Formula; Space group; Case; Functional; Result
GaHgInTe₄; P2₁2₁2₁, orthorhombic; at 300 K; ML-r2SCAN+rVV10; isotopically pure κ_ph 1.01 W/m·K
Al₂InLi₃S₆; I4̄, tetragonal; at 300 K; ML-r2SCAN+rVV10; isotopically pure κ_ph 8.4 W/m·K
Sr3BiP; Pnma; at 300 K; ML-r2SCAN; isotopically pure κ_ph 0.82 W/m·K
Cs₂SnTe₄; P1̄, triclinic; at 300 K; ML-r2SCAN+rVV10; isotopically pure κ_ph 0.286 W/m·K
KRbCoAs2; C2/m; -; ML-r2SCAN; lattice contribution to the thermal conductivity at 300 K (directional average, single isotope per element, r2SCAN + BTE) 1.12 W/m·K
AgFeO2; C2/m; temperature: 300; ML-r2SCAN; lattice contribution to the thermal conductivity at 300 K (directional average, single isotope per element, r2SCAN + BTE) 16.6 W/m·K
BeO₂Zn; P3₁21, trigonal; -; ML-r2SCAN; lattice contribution to the thermal conductivity at 300 K (directional average, single isotope per element, r2SCAN + BTE) 15.1 W/m·K
Cu₃In₃S₄Se₂; P1̄, triclinic; temperature: 300; ML-r2SCAN+rVV10; lattice contribution to the thermal conductivity at 300 K (directional average, single isotope per element, r2SCAN + BTE) 3.7 W/m·K
AgMgO₁₂Pm₄Se₂; C2/m, monoclinic; at 300 K; ML-r2SCAN; isotopically pure κ_ph 2.67 W/m·K
SnGe2Si; I-42d; at 300 K; ML-r2SCAN; isotopically pure κ_ph 34 W/m·K
ClGeKO₃Zn; Pmc2₁, orthorhombic; at 300 K; ML-r2SCAN; isotopically pure κ_ph 1.11 W/m·K
InO₇SbY₂; Imma, orthorhombic; at 300 K; ML-r2SCAN; isotopically pure κ_ph 2.69 W/m·K
Ba₂CdS₃; Pnma, orthorhombic; -; ML-r2SCAN; lattice contribution to the thermal conductivity at 300 K (directional average, single isotope per element, r2SCAN + BTE) 1.83 W/m·K
MnO₅Se₂; C2/c, monoclinic; at 300 K; ML-r2SCAN; isotopically pure κ_ph 1.80 W/m·K
MnO₅P; P2₁2₁2₁, orthorhombic; -; ML-r2SCAN; lattice contribution to the thermal conductivity at 300 K (directional average, single isotope per element, r2SCAN + BTE) 5.6 W/m·K
AgAlCd₂Se₄; Pmn2₁, orthorhombic; temperature: 300; ML-r2SCAN; lattice contribution to the thermal conductivity at 300 K (directional average, single isotope per element, r2SCAN + BTE) 1.31 W/m·K
KMg₂S₄Sc; P1, triclinic; at 300 K; ML-r2SCAN; isotopically pure κ_ph 2.29 W/m·K
rubidium hexafluorohafnate(IV); P3̄m1, trigonal; at 300 K; ML-r2SCAN; isotopically pure κ_ph 0.86 W/m·K
CdMgSe₂; R3m, rhombohedral; -; ML-r2SCAN; lattice contribution to the thermal conductivity at 300 K (directional average, single isotope per element, r2SCAN + BTE) 8.2 W/m·K
GaSb(P2O7)2; Pna21; -; ML-r2SCAN; lattice contribution to the thermal conductivity at 300 K (directional average, single isotope per element, r2SCAN + BTE) 1.66 W/m·K
S₅TaV; P4/n, tetragonal; -; ML-r2SCAN+rVV10; lattice contribution to the thermal conductivity at 300 K (directional average, single isotope per element, r2SCAN + BTE) 6.5 W/m·K
Cu₂La₆S₁₁Sn; P2, monoclinic; at 300 K; ML-r2SCAN+rVV10; isotopically pure κ_ph 0.96 W/m·K
RbLuF4; P3; temperature: 300; ML-r2SCAN; lattice contribution to the thermal conductivity at 300 K (directional average, single isotope per element, r2SCAN + BTE) 1.74 W/m·K
Ca₅S₄Te; R3̄m, rhombohedral; temperature: 300; ML-r2SCAN+rVV10; lattice contribution to the thermal conductivity at 300 K (directional average, single isotope per element, r2SCAN + BTE) 6.6 W/m·K
Be₂MgTe₃; R3m, rhombohedral; -; ML-r2SCAN+rVV10; lattice contribution to the thermal conductivity at 300 K (directional average, single isotope per element, r2SCAN + BTE) 18.7 W/m·K
Lu₅O₁₂ScSe; C2, monoclinic; temperature: 300; ML-r2SCAN; lattice contribution to the thermal conductivity at 300 K (directional average, single isotope per element, r2SCAN + BTE) 8.4 W/m·K
K₂NpTe₃; C2/m, monoclinic; at 300 K; ML-r2SCAN+rVV10; isotopically pure κ_ph 1.43 W/m·K
LiNaS; P4/nmm, tetragonal; at 300 K; ML-r2SCAN; isotopically pure κ_ph 3.9 W/m·K
CdMg₆Ni₂S₂Se₆Te; R3, rhombohedral; -; ML-r2SCAN; lattice contribution to the thermal conductivity at 300 K (directional average, single isotope per element, r2SCAN + BTE) 3.8 W/m·K
Ag2ZrSe3; C2/m; -; ML-r2SCAN; lattice contribution to the thermal conductivity at 300 K (directional average, single isotope per element, r2SCAN + BTE) 0.63 W/m·K
Ca5GeBi2Te3O7; C2/m; -; ML-r2SCAN+rVV10; lattice contribution to the thermal conductivity at 300 K (directional average, single isotope per element, r2SCAN + BTE) 1.71 W/m·K
F₃GeRb; R3m, rhombohedral; at 300 K; ML-r2SCAN; isotopically pure κ_ph 0.90 W/m·K